Values estimated by a neural network (not simulated directly)

β-Al₀.₂₅In₀.₅Ga₁.₂₅O₃/β-Al₁.₅In₀.₂₅Ga₀.₂₅O₃ heterojunction, (2̄01) orientation, at the in-plane lattice constant of β-Ga₂O₃; an ML model of a dielectric-dependent hybrid + spin-orbit coupling (remark: this method failed a lab check); valence band lineup (β-Al₀.₂₅In₀.₅Ga₁.₂₅O₃ measured from β-Al₁.₅In₀.₂₅Ga₀.₂₅O₃): 0.58 eV